Values estimated by a neural network for possibly hypothetical materials (not simulated directly):

ML-r²SCAN shifted to the HSE06 gap run on CaMgSnO4 (calcium magnesium tin oxide) (Imma, #74) finished: c-axis refractive index at 589 nm = 1.83